{"formula": "P63/m Nb3S4(10-10) on Pa-3 MgSe2(100)", "xc": "ML-r2SCAN+rVV10 with HSE06 band edges", "remark": "this method failed a lab check", "Schottky barrier height for electrons [eV]": 1.22}